Learned estimates of DFT results for possibly hypothetical materials (not simulated directly).

At the ML-HSE06 + SOC level, Al0.1875Ga0.8125As/Hg0.4375Zn0.5625S on ZnSe(110) (remark: this method failed a lab check) shows a valence band step from Hg0.4375Zn0.5625S to Al0.1875Ga0.8125As of 0.99 eV.
According to ML-r2SCAN+rVV10 with HSE06 band edges, K-terminated KMgF3(001) with a CuZn(110) overlayer has an n-type Schottky barrier of 5.36 eV.
According to ML-r2SCAN+rVV10, Sr2Ge3O8 in P-3 has a bulk modulus B0 of 121 GPa.
At the ML-r²SCAN level, the (001) facet of TiGe in No. 63 shows an electron work function of 4.12 eV.
At the ML-r²SCAN level, the (102) facet of CrFe4 in No. 69 shows an electron work function of 3.99 eV.
According to ML-r2SCAN+rVV10, amorphous Ge25Si11Hf39S25 (remark: a learned potential made the glass) has a gravimetric density of 8.87 g/cm³.
According to ML-r2SCAN+U, the (041) facet of BiTi2O5 in No. 55 has an ionisation energy of 4.53 eV.
At the ML-r2SCAN+rVV10 level, La6Ga3C5 in No. 127 shows a modulus of rigidity (G) of 39.8 GPa.
According to ML-r²SCAN, SnTe2 in I-42d has an estimated VBM–CBM gap of 0.74 eV.
At the ML-r²SCAN level, Al27As25N2 in No. 1 shows a high-frequency dielectric constant of 8.5.
According to ML-r2SCAN with hybrid band edges, amorphous Ca0.5La0.5Te1.07N0.12 on 4H-SiC (remark: a learned potential made the glass; this method failed a lab check) has a conduction band offset (CBO, Ca0.5La0.5Te1.07N0.12 minus 4H-SiC) of -0.01 eV.
According to ML-r²SCAN, the (120) facet of Rh2Cu2Pa in No. 29 has an electron work function of 4.01 eV.